All results below come from a machine-learned surrogate that estimates what the named method would give; none is a calculation or measurement. Some random noise has been added.

Property: complex binding energy for neutral pair from neutral constituents (energy released on pairing); system: the Ag-Pd pair (Ag(i)–Pd(i)) in rutile germania; ML-HSE06 value: 1.6 eV.
Result for Bi on O's site next to interstitial Ru in Cu2O (Pn-3m), ML-HSE06 level, binding energy (positive if they attract) (between neutral defects): 2.2 eV.
Going by ML-HSE06, the E_bind (isolated defects minus complex) for neutral defects for a Ba_Ti-Ga_Ti pair in rutile (titanium dioxide) should be about 0.0 eV.
In this work, the neutral complex binding energy for Fe at a site normally held by Mo paired with the Y_Mo substitutional defect at nearest-neighbour distance in ML MoS₂ at the ML-HSE06 level is 1.1 eV.
Here the binding energy (positive if they attract) (between neutral defects) for a tellurium–bismuth defect pair (Te_{O}–Bi_{O}) in beta-gallium oxide (No. 12) is given by ML-HSE06 as -0.6 eV.
Within the ML-HSE06 approximation, the Eb for neutral pair from neutral constituents (positive = bound) for Ti on Ga's site next to interstitial S in CuAu-I ordered InGaAs2 (P-4m2, an ordered alloy) takes the value 1.1 eV.
At the ML-HSE06 level, the E_bind for neutral defects (positive = bound) for Ca on Hf's site next to interstitial Ag in monoclinic HfO2 (P21/c) is 5.11 eV.
Note that the ML-HSE06 binding energy (positive if they attract) (between neutral defects) for a vacancy of O next to interstitial Mo in rutile GeO2 (P42/mnm) is 3.7 eV.
